Surrogate-model predictions

β-Ga2O3 (C2/m), fluorine atom occupying an oxygen site paired with silicon replacing an oxygen atom
functional: ML-predicted HSE06
remark: shallow levels aren't counted
position of the +6/+5 level above the VBM: 0.55 eV

InGaZnO4 (P2/m), Sr on Ga's site next to W on Zn's site, an ordered alloy
functional: estimated HSE06
remark: shallow levels aren't counted
E_C − ε(+1/0): 0.02 eV